A fitted model's guesses for materials that may not exist:

Crystal; Symmetry; Method; Predicted bandgap energy [eV]
HfO₄Ti; Cmm2, no. 35; ML-G0W0 with spin-orbit coupling; 4.2